Output of a DFT surrogate for real and hypothetical materials (not simulated directly):

| Formula | Space group | Case | Method | Remark | Result |
|---|---|---|---|---|---|
| triclinic Be3Y9B3Te7S14 | P1 | V_Be center | ML-HSE06 | further charges may be stable | transition level above valence band (0/-1) 0.53 eV |
| Fm-3m CaO(100) on Cmcm CaSO4(100) | - | - | ML-r2SCAN+rVV10 with HSE06 band edges | - | valence offset (film less substrate) 2.78 eV |
| GdRh6Pd | C2/m | - | ML-r2SCAN | - | plasma frequency 3.83 eV |
| monoclinic PaCoBa2O6 | Cm | - | ML-r2SCAN+U | - | hole mass 2.15 m_e |
| monoclinic Bi4Cd2Y2BaO12 | P21/m | - | ML-r2SCAN | - | hole mass 2.01 m_e |
| monolayer PdSe2 on Mg(0001) | - | - | ML-r2SCAN+rVV10 with HSE06 band edges | this method failed a lab check | electron barrier 0.91 eV |
| monoclinic HoY2K3S6 | P21 | N_S center | ML-r2SCAN+rVV10 with HSE06 band edges | further charges may be stable; 4f levels left out | transition level above valence band (+1/0) 0.66 eV |
| Ta3Sb/AlSb(001) interface | - | - | ML-r2SCAN with HSE06 band edges | this method failed a lab check | electron barrier 1.07 eV |
| rhombohedral AlCdSbTe | R3m | Be_Al center | ML-HSE06 | further charges may be stable | transition level above valence band (0/-1) 0.03 eV |
| orthorhombic ZnLi2GeSe2S2 | Fmm2 | (100) surface plane, from the bulk band edges | ML-HSE06 | - | ionization potential 6.71 eV |
| Lu5Na4Zr10N20 | Cm | - | ML-r2SCAN | - | predicted band gap 0.00 eV |
| HfGe2/GaN(10-10) interface | - | - | ML-r2SCAN with HSE06 band edges | this method failed a lab check | electron barrier 0.59 eV |
| a-YZrNbOx (Y:Zr:Nb = 60:30:10) | - | - | ML-r2SCAN | a learned potential made the glass | static dielectric constant 21.2 |
| YCuSr | C2/c | - | ML-r2SCAN | - | predicted band gap 0.00 eV |
| amorphous Al58B42 oxide | - | - | ML-r2SCAN with HSE06's shift | a learned potential made the glass; this method failed a lab check | predicted Tauc gap 6.50 eV |
| Rh3Sn2Sb | P-62m | - | ML-r2SCAN | - | energy of formation -0.49 eV per atom |